Learned estimates of DFT results for possibly hypothetical materials (not calculations)

Rb₂Sc₂TiSi₃Te₃S₉ in C2/m
functional: ML-r2SCAN+rVV10
me*: 2.08 m0

YTa₂NbO₆ in Cm
functional: ML-DFT-r2SCAN
me*: 2.02 m0

SrGeS₂ in Pmn2₁
functional: ML-r2SCAN+rVV10
me*: 0.40 m0

NaPbScF6 in P-31c
functional: ML-DFT-r2SCAN
me*: 1.27 m0

Gd4Sn3O12 in R-3
functional: ML-DFT-r2SCAN
me*: 0.43 m0

Li₄Ag₄P₄PdO₁₅ in Fddd
functional: ML-DFT-r2SCAN
me*: 6.6 m0

Na4Th2BeCdTe8 in Cm
functional: ML-r2SCAN+rVV10
me*: 0.81 m0

C₁₀H₁₇ON in P1
functional: ML-r2SCAN, without spin-orbit coupling, over all directions
me*: 4.3 m0

VO(PO₄) in C2
functional: ML-DFT-r2SCAN
me*: 3.4 m0

Al₄As₂Se₃ in P4₂/mcm
functional: ML-r2SCAN+rVV10
me*: 0.37 m0

Cu₂As₄S₃Br₂ in I4₁
functional: ML-r2SCAN+rVV10
me*: 0.93 m0

Mg₂SnSeI₄ in Cmcm
functional: ML-DFT-r2SCAN
me*: 0.52 m0

AgHg₂F₆ in P4₂/mnm
functional: ML-DFT-r2SCAN
me*: 7.4 m0

SrLaScO₄ in I4mm
functional: ML-DFT-r2SCAN
me*: 0.75 m0

CsLiNpH₂Cl₁₂ in Cc
functional: ML-r2SCAN+rVV10
me*: 36 m0

ScGaGeBiO₆ in R3
functional: ML-r2SCAN+U
me*: 1.17 m0

S₂O₃ in Cmcm
functional: ML-r2SCAN+rVV10
me*: 1.55 m0

CuNiVO₄ in Imma
functional: ML-r2SCAN+U
me*: 3.2 m0

Bi₃O₂F₅ in Pnma
functional: ML-DFT-r2SCAN
me*: 0.90 m0

LiTi₃O₈ in C2/m
functional: ML-r2SCAN+U
me*: 3.9 m0

CrGa₂O₆ in Ibam
functional: ML-DFT-r2SCAN
me*: 6.0 m0

NaLiNi₂Te₄O₁₆ in C2/c
functional: ML-r2SCAN+U
me*: 3.5 m0

SrMg₂(PO₄)₂ in P1̄
functional: ML-r2SCAN+U
me*: 0.50 m0

BaZnAl₂O₅ in C2
functional: ML-DFT-r2SCAN
me*: 0.42 m0